Calculated results with some random noise added

{"compound": "wurtzite GaN", "system": "Cd on Ga's site next to a vacancy of Ga", "method": "approximate HSE06", "remark": "Cd_Ga–v_Ga(+2) can rearrange into a lower defect; the host may rearrange around Cd_Ga–v_Ga(+2); Cd_Ga–v_Ga(+1) can rearrange into a lower defect; the host may rearrange around Cd_Ga–v_Ga(+1); Cd_Ga–v_Ga can rearrange into a lower defect", "+2/+1 ionization level above the VBM [eV]": 0.5}
{"compound": "monoclinic ZrO2", "space_group": "P21/c", "system": "missing O atom", "method": "approximate HSE06", "remark": "at or just beyond a band edge in HSE06", "ε(-1/-2) − E_V [eV]": 5.74}
{"compound": "4H-SiC", "system": "Mg on Si's site next to interstitial H", "method": "approximate HSE06", "energy of the 0/-1 transition above the valence band top [eV]": 0.39}
{"compound": "Hf0.5Zr0.5O2 in hafnia's polar orthorhombic form, with Hf and Zr in alternate (001) planes", "system": "Mg_Hf-Sr_Hf pair", "method": "approximate HSE06", "remark": "the host may rearrange around Mg_Hf–Sr_Hf(+2); the host may rearrange around Mg_Hf–Sr_Hf(+1)", "+2/+1 charge-state transition energy above the VBM [eV]": 0.79}